Surrogate-model predictions

crystal  method  remark  result
Pm-3m ZrRu(100) on I-42m Ag2BaGeS4(001)  surrogate r²SCAN+rVV10  this method failed a lab check: work of separation  work of separation (WoS) 2.5 J/m2
cubic Ir3Ge7 (110) deposited on trigonal Zr5Te6 (10-11)  surrogate r²SCAN+rVV10  -  work of separation (WoS) 1.5 J/m2
orthorhombic LaOS (201) deposited on cubic CaSe (100)  surrogate r²SCAN+rVV10  -  work of separation (WoS) 0.7 J/m2
tetragonal IrO2 (100) deposited on orthorhombic Ge2ON2 (110)  surrogate r²SCAN+rVV10  this method failed a lab check: work of separation  work of separation (WoS) 1.8 J/m2
monoclinic InTaO4 (110) deposited on trigonal Cs2PtC2 (10-10)  surrogate r²SCAN+rVV10  -  work of separation (WoS) 0.9 J/m2
hexagonal Cr2AlC (0001) deposited on monoclinic Te2O5 (001)  surrogate r²SCAN+rVV10  this method failed a lab check: work of separation  work of separation (WoS) 3.1 J/m2
Ce (001) on a TaSi2 (0001) substrate  surrogate r²SCAN+rVV10  this method has passed no lab check, and failed one on pairs that react  interfacial cleavage energy 3.1 J/m2
cubic BP (110) deposited on cubic Y2Ti2O7 (110)  surrogate r²SCAN+rVV10  -  work of separation (WoS) 0.8 J/m2
cubic TiW (111) [bcc (111)] deposited on TaN (10-11) [P-6m2]  surrogate r²SCAN+rVV10  -  work of separation (WoS) 4.9 J/m2
orthorhombic MgNb2O6 (100) deposited on orthorhombic BaSiN2 (010)  surrogate r²SCAN+rVV10  -  work of separation (WoS) 1.3 J/m2
hexagonal Cr2AlC (0001) deposited on cubic YH2 (110)  surrogate r²SCAN+rVV10  -  work of separation (WoS) 2 J/m2
cubic Mo3Al2C (100) deposited on tetragonal LaOBr (001)  surrogate r²SCAN+rVV10  this method failed a lab check: work of separation  work of separation (WoS) 0.5 J/m2
P21/c Pd7Se2(001) on P43212 SiO2(001)  surrogate r²SCAN+rVV10  this method failed a lab check: work of separation  work of separation (WoS) 1.8 J/m2
trigonal Sc2C (0001) deposited on tetragonal CdGeAs2 (101)  surrogate r²SCAN+rVV10  this method failed a lab check: work of separation  work of separation (WoS) 2.1 J/m2
orthorhombic Ta5B6 (010) deposited on hexagonal CdSe (11-20)  surrogate r²SCAN+rVV10  this method failed a lab check: work of separation  work of separation (WoS) 1.2 J/m2
hexagonal Ti5Si3 (0001) deposited on rhombohedral KPrO2 (0001)  surrogate r²SCAN+rVV10  this method failed a lab check: work of separation  work of separation (WoS) 0.9 J/m2
orthorhombic Hf3AlN (010) deposited on tetragonal W2B (101)  surrogate r²SCAN+rVV10  -  work of separation (WoS) 5 J/m2
Pm-3m SrHg(110) on Pnma CsPbBr3(010)  surrogate r²SCAN+rVV10  this method failed a lab check: work of separation  work of separation (WoS) 1 J/m2
cubic Ag (110) deposited on cubic HoRh (100)  surrogate r²SCAN+rVV10  -  work of separation (WoS) 2.8 J/m2
orthorhombic ScGe2 (010) deposited on tetragonal Gd2BiO2 (103)  surrogate r²SCAN+rVV10  -  work of separation (WoS) 1.6 J/m2
orthorhombic ZrGe2 (010) deposited on cubic Li2Te (111)  surrogate r²SCAN+rVV10  this method failed a lab check: work of separation  work of separation (WoS) 0.8 J/m2
trigonal PtTe2 (0001) deposited on tetragonal Ta4N5 (001)  surrogate r²SCAN+rVV10  -  work of separation (WoS) 1.1 J/m2
cubic PdSb2 (110) deposited on cubic NiSi2 (110)  surrogate r²SCAN+rVV10  -  work of separation (WoS) 1.9 J/m2
Ca (001) on a LiNbO3 (11−20) substrate  surrogate r²SCAN+rVV10  this method failed a lab check: a work of adhesion's change between two substrates  interfacial cleavage energy 1.7 J/m2
cubic SrMg (100) deposited on cubic Ag (111)  surrogate r²SCAN+rVV10  -  work of separation (WoS) 1.7 J/m2
cubic ThRh3 (100) deposited on tetragonal Cu2ZnSiTe4 (001)  surrogate r²SCAN+rVV10  this method failed a lab check: work of separation  work of separation (WoS) 2.8 J/m2
cubic PtIn2 (111) deposited on cubic Fe4N (111)  surrogate r²SCAN+rVV10  -  work of separation (WoS) 2.6 J/m2
cubic Th (100) deposited on orthorhombic Ti2Se (100)  surrogate r²SCAN+rVV10  -  work of separation (WoS) 2.6 J/m2
Pm-3n Mo3Ge(111) on Fd-3m MgCu2(100)  surrogate r²SCAN+rVV10  -  work of separation (WoS) 3.3 J/m2
orthorhombic NiGe (001) deposited on tetragonal CuGaSe2 (101)  surrogate r²SCAN+rVV10  this method failed a lab check: work of separation  work of separation (WoS) 1.4 J/m2
tetragonal AlGaAs2 (100) [zincblende (110)] deposited on orthorhombic SrTa2O6 (100)  surrogate r²SCAN+rVV10  -  work of separation (WoS) 1.5 J/m2
hexagonal NbSe2 (0001) deposited on rhombohedral PtTe (0001)  surrogate r²SCAN+rVV10  -  work of separation (WoS) 0.4 J/m2